Estimates for ideal, clean interfaces

[estimated r2SCAN+rVV10] GdTaO₄(010) with a ScSi(001) overlayer (remark: this method failed a lab check: work of separation): ideal work of separation = 1.3 J/m^2
[estimated r2SCAN+rVV10] P63/mcm Mn5Ge3(10-10) on Im-3m Mo(110): ideal work of separation = 3.7 J/m^2
[estimated r2SCAN+rVV10] TaIr₃(111) with a Hf₂Si(001) overlayer: ideal work of separation = 5.1 J/m^2
[estimated r2SCAN+rVV10] Ge(111) with a LaZn₅(0001) overlayer (remark: this method failed a lab check: work of separation): ideal work of separation = 2 J/m^2
[estimated r2SCAN+rVV10] Co₂MnSi(110) with a MoGe₂(001) overlayer: ideal work of separation = 3.4 J/m^2
[estimated r2SCAN+rVV10] Sr₃SiO(010) with a Li₃Sb(100) overlayer: ideal work of separation = 1.3 J/m^2
[estimated r2SCAN+rVV10] R-3 CrBr3(0001) on P-6m2 GaSe(0001): ideal work of separation = 0.3 J/m^2
[estimated r2SCAN+rVV10] Ag₂BaGeS₄(110) with a CdAs₂(100) overlayer: ideal work of separation = 0.8 J/m^2
[estimated r2SCAN+rVV10] Pnma Ni2Ge(101) on R-3m LaCuO2(01-12) (remark: this method failed a lab check: work of separation): ideal work of separation = 1.2 J/m^2
[estimated r2SCAN+rVV10] K(110)/Ti-terminated Ti₂SC(0001) interface (remark: this method has passed no lab check, and failed one on pairs that react): ideal work of separation = 0.8 J/m^2
[estimated r2SCAN+rVV10] ZnCl₂(100) with a Nd₂O₂Se(01-11) overlayer: ideal work of separation = 0.9 J/m^2
[estimated r2SCAN+rVV10] TaRu(101) with a Ni₃S₂(10-11) overlayer: ideal work of separation = 3.1 J/m^2
[estimated r2SCAN+rVV10] MgAl₂O₄(110) with a RhTe(10-10) overlayer (remark: this method failed a lab check: work of separation): ideal work of separation = 0.7 J/m^2
[estimated r2SCAN+rVV10] CaO(100) with a KI(100) overlayer: ideal work of separation = 0.3 J/m^2
[estimated r2SCAN+rVV10] Sm₂O₂Te(101) with a HfSiO₄(100) overlayer: ideal work of separation = 1.1 J/m^2
[estimated r2SCAN+rVV10] Pnma CoB(110) on I4/mmm In(110): ideal work of separation = 2.5 J/m^2